All results below come from a machine-learned surrogate that estimates what the named method would give; none is a calculation or measurement. Some random noise has been added.

For one Bi atom in place of a host N atom next to substitutional Bi on the N site in cubic BN, we find the ML-estimated HSE06 defect binding energy (pair and separate parts all uncharged, positive means bound) to be 0.8 eV.
In the case of an overlayer of Sn(100) on rock salt-type TaC(001) with Cl at a dose of 7.3e14 cm^-2 at the buried interface (remark: this method has passed no lab check, and failed one on pairs that react), the relaxed separation energy per unit area from ML-estimated r2SCAN+rVV10 is about 0.58 J/m2.
Next is an interface holding S at 8.6 atoms per nm² between Au(001) and rhombohedral MoB2-type MoB2(10-14) (remark: this method has passed no lab check, and failed one on pairs that react), where ML-estimated r2SCAN+rVV10 puts the relaxed separation work (lower of the values for leaving the impurity on the film or on the substrate) at about 0.31 J/m2.
Method: ML-estimated HSE06; property: pair binding energy (energy of the isolated neutral defects minus that of the neutral pair); structure: hafnon, HfSiO4 with Sb on the Hf sublattice sitting right next to Sn substituting for Hf; value: 0.9 eV.
